Surrogate-model predictions for materials that may not exist (not first-principles results).

[ML-r2SCAN+rVV10] platinum(111)/TaN-terminated ditantalum nitride (−12−11) (remark: this method failed a lab check): ideal work of separation = 5.07 J m-2
[ML-r2SCAN+rVV10] R-3 CaSnO3(0001) on Fm-3m Ba2MgWO6(111) (remark: this method failed a lab check): ideal work of separation = 1.98 J m-2
[ML-r²SCAN] La2Cu3Ag12I2Cl21 (space group Cm): predicted electronic band gap = 0.09 eV
[ML-r2SCAN+rVV10] palladium tin selenide PdSnSe3 (space group C2/m, No. 12), (100) facet, from the bulk band edges: ionization potential = 5.76 eV
[ML-r2SCAN+rVV10] Sr3Ca2La5Pt14 (space group F-43m), (100) surface: γ_surf = 1.25 J m-2
[ML-r²SCAN] amorphous Sn7Se74Ga19 (remark: a learned potential made the glass): DC dielectric constant = 12.4
[ML-HSE06] tantalum scandium oxide TaSc3O8 (space group Pc, No. 7): predicted electronic band gap = 4.56 eV
[ML-r2SCAN with hybrid band edges] a-Nb0.7Nd0.3O2.2/InGaAs2 insulator-semiconductor interface (remark: a learned potential made the glass; this method failed a lab check; 4f levels left out): electron barrier height = 1.87 eV